# Machine-learning estimates for possibly hypothetical materials

At the ML-HSE06 with spin–orbit coupling level, Cd0.75Mg0.25Se/In0.4375Al0.5625As0.1875P0.8125 on Al0.375Ga0.625As(001) (remark: this method failed a lab check) shows an electron barrier from Cd0.75Mg0.25Se into In0.4375Al0.5625As0.1875P0.8125 of 0.64 eV.
At the ML-HSE06 with spin–orbit coupling level, AlAs/AlAsSb (Sb fraction 0.125), coherently strained to (001)-oriented GaSb (remark: this method failed a lab check) shows an electron barrier from AlAs into AlAs0.875Sb0.125 of 0.04 eV.
At the ML-HSE06 with spin–orbit coupling level, Zn0.25Cd0.5Mg0.25Se/In0.1875Al0.3125Ga0.5P on GaAs(001) (remark: this method failed a lab check) shows an electron barrier from Zn0.25Cd0.5Mg0.25Se into In0.1875Al0.3125Ga0.5P of 0.41 eV.
According to ML-HSE06 with spin–orbit coupling, InAsP (P fraction 0.4375)/InGaP (In fraction 0.9375), coherently strained to (110)-oriented AlAs (remark: this method failed a lab check) has an electron barrier from InAs0.5625P0.4375 into In0.9375Ga0.0625P of 0.28 eV.
At the ML-HSE06 with spin–orbit coupling level, InGaAs (In fraction 0.3125)/In0.25Al0.25Ga0.5As, coherently strained to (001)-oriented In0.125Ga0.875As (remark: this method failed a lab check) shows an electron barrier from In0.3125Ga0.6875As into In0.25Al0.25Ga0.5As of 0.33 eV.
At the ML-HSE06 with spin–orbit coupling level, In0.1875Ga0.8125As0.5625P0.4375/AlAsSb (Sb fraction 0.1875), coherently strained to (001)-oriented AlAs0.25P0.75 (remark: this method failed a lab check) shows an electron barrier from In0.1875Ga0.8125As0.5625P0.4375 into AlAs0.8125Sb0.1875 of -0.40 eV.
According to ML-HSE06 with spin–orbit coupling, In0.25Ga0.75As0.625Sb0.375/GaAsSb (Sb fraction 0.125), coherently strained to (001)-oriented In0.375Ga0.625As (remark: this method failed a lab check) has an electron barrier from In0.25Ga0.75As0.625Sb0.375 into GaAs0.875Sb0.125 of -0.04 eV.
According to ML-HSE06 with spin–orbit coupling, AlAsSb (Sb fraction 0.75)/In0.25Al0.75As0.1875Sb0.8125, coherently strained to (001)-oriented InAs (remark: this method failed a lab check) has an electron barrier from AlAs0.25Sb0.75 into In0.25Al0.75As0.1875Sb0.8125 of 0.16 eV.
At the ML-HSE06 with spin–orbit coupling level, SiGe (Ge fraction 0.65625)/InAlAs (In fraction 0.0625), coherently strained to (001)-oriented Si (remark: this method failed a lab check) shows an electron barrier from Si0.34375Ge0.65625 into In0.0625Al0.9375As of -0.09 eV.
At the ML-HSE06 with spin–orbit coupling level, GaAs0.75Sb0.25/In0.4375Al0.3125Ga0.25As on In0.4375Al0.5625As(001) (remark: this method failed a lab check) shows an electron barrier from GaAs0.75Sb0.25 into In0.4375Al0.3125Ga0.25As of 0.03 eV.
According to ML-HSE06 with spin–orbit coupling, InAsP (P fraction 0.6875)/MgSTe (Te fraction 0.375), coherently strained to (001)-oriented In0.75Al0.25As (remark: this method failed a lab check) has an electron barrier from InAs0.3125P0.6875 into MgS0.625Te0.375 of 1.18 eV.
According to ML-HSE06 with spin–orbit coupling, In0.0625Al0.5Ga0.4375As/Ge, coherently strained to (001)-oriented GaAs (remark: this method failed a lab check) has an electron barrier from In0.0625Al0.5Ga0.4375As into Ge of -0.29 eV.
According to ML-HSE06 with spin–orbit coupling, InSb/MgTe on CdTe(001) (remark: this method failed a lab check) has an electron barrier from InSb into MgTe of 1.34 eV.
According to ML-HSE06 with spin–orbit coupling, In0.6875Al0.125Ga0.1875As/Al0.5Ga0.5As0.3125Sb0.6875, coherently strained to (110)-oriented AlP0.125Sb0.875 (remark: this method failed a lab check) has an electron barrier from In0.6875Al0.125Ga0.1875As into Al0.5Ga0.5As0.3125Sb0.6875 of 0.98 eV.
According to ML-HSE06 with spin–orbit coupling, AlGaAs (Al fraction 0.125)/AlAs0.8125P0.0625Sb0.125, coherently strained to (001)-oriented GaAs (remark: this method failed a lab check) has an electron barrier from Al0.125Ga0.875As into AlAs0.8125P0.0625Sb0.125 of -0.06 eV.
According to ML-HSE06 with spin–orbit coupling, Al0.625Ga0.375As0.9375Sb0.0625/SiGe (Ge fraction 0.75), coherently strained to (001)-oriented Si0.75Ge0.25 (remark: this method failed a lab check) has an electron barrier from Al0.625Ga0.375As0.9375Sb0.0625 into Si0.25Ge0.75 of -0.02 eV.
According to ML-HSE06 with spin–orbit coupling, CdS0.3125Se0.4375Te0.25/AlGaSb (Al fraction 0.8125), coherently strained to (001)-oriented GaSb (remark: this method failed a lab check) has an electron barrier from CdS0.3125Se0.4375Te0.25 into Al0.8125Ga0.1875Sb of 1.16 eV.
At the ML-HSE06 with spin–orbit coupling level, InGaAs (In fraction 0.6875)/AlPSb (Sb fraction 0.6875), coherently strained to (001)-oriented InP (remark: this method failed a lab check) shows an electron barrier from In0.6875Ga0.3125As into AlP0.3125Sb0.6875 of 0.91 eV.
At the ML-HSE06 with spin–orbit coupling level, InAs/In0.4375Al0.0625Ga0.5As on GaAs0.0625Sb0.9375(001) (remark: this method failed a lab check) shows an electron barrier from InAs into In0.4375Al0.0625Ga0.5As of 0.17 eV.
According to ML-HSE06 with spin–orbit coupling, Al0.875Ga0.125As/In0.5Al0.5As0.875Sb0.125 on GaAs(001) (remark: this method failed a lab check) has an electron barrier from Al0.875Ga0.125As into In0.5Al0.5As0.875Sb0.125 of -0.14 eV.
According to ML-HSE06 with spin–orbit coupling, AlAsP (P fraction 0.3125)/InGaAs (In fraction 0.3125), coherently strained to (110)-oriented MgS0.6875Se0.3125 (remark: this method failed a lab check) has an electron barrier from AlAs0.6875P0.3125 into In0.3125Ga0.6875As of -0.37 eV.
At the ML-HSE06 with spin–orbit coupling level, Ge/GaAs0.25P0.75 on GaAs(001) (remark: this method failed a lab check) shows an electron barrier from Ge into GaAs0.25P0.75 of 0.10 eV.
At the ML-HSE06 with spin–orbit coupling level, In0.625Al0.125Ga0.25As/In0.3125Al0.375Ga0.3125As0.6875Sb0.3125 on GaSb(001) (remark: this method failed a lab check) shows an electron barrier from In0.625Al0.125Ga0.25As into In0.3125Al0.375Ga0.3125As0.6875Sb0.3125 of 0.44 eV.
According to ML-HSE06 with spin–orbit coupling, In0.125Al0.4375Ga0.4375N/GaN, coherently strained to (0001)-oriented AlN (remark: this method failed a lab check) has an electron barrier from In0.125Al0.4375Ga0.4375N into GaN of -0.05 eV.
According to ML-HSE06 with spin–orbit coupling, InAlSb (In fraction 0.5)/In0.375Al0.1875Ga0.4375Sb, coherently strained to (001)-oriented In0.25Al0.75Sb (remark: this method failed a lab check) has an electron barrier from In0.5Al0.5Sb into In0.375Al0.1875Ga0.4375Sb of -0.39 eV.
At the ML-HSE06 with spin–orbit coupling level, AlAsP (P fraction 0.75)/In0.5Al0.5As0.8125Sb0.1875, coherently strained to (001)-oriented InP (remark: this method failed a lab check) shows an electron barrier from AlAs0.25P0.75 into In0.5Al0.5As0.8125Sb0.1875 of 0.24 eV.
According to ML-HSE06 with spin–orbit coupling, GaSb/In0.25Al0.75As0.6875Sb0.3125, coherently strained to (001)-oriented In0.125Al0.875Sb (remark: this method failed a lab check) has an electron barrier from GaSb into In0.25Al0.75As0.6875Sb0.3125 of 0.14 eV.
According to ML-HSE06 with spin–orbit coupling, ZnTe/Zn0.5625Cd0.25Mg0.1875Te, coherently strained to (001)-oriented GaSb (remark: this method failed a lab check) has an electron barrier from ZnTe into Zn0.5625Cd0.25Mg0.1875Te of -0.17 eV.
According to ML-HSE06 with spin–orbit coupling, Al0.75Ga0.25As0.25Sb0.75/InAs0.8125Sb0.1875 on InAs0.8125P0.1875(001) (remark: this method failed a lab check) has an electron barrier from Al0.75Ga0.25As0.25Sb0.75 into InAs0.8125Sb0.1875 of -1.26 eV.
According to ML-HSE06 with spin–orbit coupling, InGaAs (In fraction 0.6875)/InGaSb (In fraction 0.125), coherently strained to (001)-oriented InP (remark: this method failed a lab check) has an electron barrier from In0.6875Ga0.3125As into In0.125Ga0.875Sb of 0.87 eV.
At the ML-HSE06 with spin–orbit coupling level, Mg0.125Cd0.125Zn0.75O/AlN, coherently strained to (0001)-oriented In0.1875Ga0.8125N (remark: this method failed a lab check) shows an electron barrier from Mg0.125Cd0.125Zn0.75O into AlN of 1.68 eV.
At the ML-HSE06 with spin–orbit coupling level, InGaAs (In fraction 0.8125)/InAlAs (In fraction 0.1875), coherently strained to (001)-oriented InAs (remark: this method failed a lab check) shows an electron barrier from In0.8125Ga0.1875As into In0.1875Al0.8125As of 0.92 eV.